Estimates for ideal, clean interfaces

We ran estimated r2SCAN+rVV10 on cubic TiN(100) on a rhombohedral Ti₅Al₂C₃(0001) substrate and found that its ideal work of separation (W_sep) is 2.99 J/m^2.
We ran estimated r2SCAN+rVV10 on the In(101)/TiAl-ended Ti₃AlC(111) (antiperovskite type) interface (remark: this method has passed no lab check, and failed one on pairs that react) and found that its separation work is 2.5 J/m^2.
When Fm-3m Ac(111) on C2/c Cu6Sn5(100) is calculated with estimated r2SCAN+rVV10, the ideal work of separation (W_sep) is 2.1 J/m^2.
We ran estimated r2SCAN+rVV10 on bcc Ta(110) on a rhombohedral NaYS₂(0001) substrate (remark: this method failed a lab check: work of separation) and found that its ideal work of separation (W_sep) is 0.32 J/m^2.
We ran estimated r2SCAN+rVV10 on P63mc PbI2(0001) on R-3m La2GeI2(0001) and found that its ideal work of separation (W_sep) is 0.19 J/m^2.
When Pnma GeSe(001) on P42/mnm ZnF2(101) is calculated with estimated r2SCAN+rVV10, the ideal work of separation (W_sep) is 0.28 J/m^2.
We ran estimated r2SCAN+rVV10 on P63/mmc Ti(0001) on Fd-3m TiW(111) [bcc (111)] and found that its ideal work of separation (W_sep) is 5.08 J/m^2.
When rhombohedral Bi₄Se₃(0001) on a cubic TmAu(111) substrate is calculated with estimated r2SCAN+rVV10, the ideal work of separation (W_sep) is 2.25 J/m^2.
We ran estimated r2SCAN+rVV10 on hexagonal Sr(0001) on a L12 NbIr₃(100) substrate and found that its ideal work of separation (W_sep) is 2.66 J/m^2.
We ran estimated r2SCAN+rVV10 on perovskite LaLuO₃(001) on a cubic GaSb(110) substrate and found that its ideal work of separation (W_sep) is 1.27 J/m^2.
We ran estimated r2SCAN+rVV10 on rhombohedral YOF(0001) on a tetragonal Ca₄As₂O(001) substrate and found that its ideal work of separation (W_sep) is 0.47 J/m^2.
We ran estimated r2SCAN+rVV10 on hexagonal InN(101̄0) on a monoclinic InGa₃N₄(010) [wurtzite (11-20)] substrate and found that its ideal work of separation (W_sep) is 1.82 J/m^2.
We ran estimated r2SCAN+rVV10 on fcc Pt(100) on a monoclinic TaS₃(101̄) substrate and found that its ideal work of separation (W_sep) is 1.46 J/m^2.
We ran estimated r2SCAN+rVV10 on orthorhombic Pd₂B(101) on a tetragonal RbAgO(101) substrate (remark: this method failed a lab check: work of separation) and found that its ideal work of separation (W_sep) is 0.83 J/m^2.
When cubic PtAl(111) on a hexagonal Sc₂O₂S(0001) substrate is calculated with estimated r2SCAN+rVV10 (remark: this method failed a lab check: work of separation), the ideal work of separation (W_sep) is 1.16 J/m^2.
When cubic ZrIr₃(100) on a bcc Cs(100) substrate is calculated with estimated r2SCAN+rVV10, the ideal work of separation (W_sep) is 1.61 J/m^2.
When tetragonal Ta₃B₂(100) on a tetragonal BaTiO₃(100) substrate is calculated with estimated r2SCAN+rVV10 (remark: this method failed a lab check: work of separation), the ideal work of separation (W_sep) is 3 J/m^2.
When P21/m Ir4Si5(001) on P4/nmm ZrSiSe(001) is calculated with estimated r2SCAN+rVV10, the ideal work of separation (W_sep) is 0.83 J/m^2.
We ran estimated r2SCAN+rVV10 on monoclinic NbSb₂(201̄) on a rhombohedral RbTmS₂(101̄4) substrate (remark: this method failed a lab check: work of separation) and found that its ideal work of separation (W_sep) is 0.56 J/m^2.
When Cmc21 Bi2SiO5(110) on Pnma LaBO3(100) is calculated with estimated r2SCAN+rVV10, the ideal work of separation (W_sep) is 1.01 J/m^2.
We ran estimated r2SCAN+rVV10 on cubic LaSn₃(110) on a L12 CuAu₃(110) substrate and found that its ideal work of separation (W_sep) is 2.49 J/m^2.
We ran estimated r2SCAN+rVV10 on body-centered tetragonal In(001) on a hexagonal Ta₂AlC(0001) substrate and found that its ideal work of separation (W_sep) is 3.05 J/m^2.
When cubic ScS(100) on a rutile RuO₂(100) substrate is calculated with estimated r2SCAN+rVV10, the ideal work of separation (W_sep) is 3.11 J/m^2.
When half-Heusler VFeSb(100) on a tetragonal BaTiO₃(100) substrate is calculated with estimated r2SCAN+rVV10, the ideal work of separation (W_sep) is 1.67 J/m^2.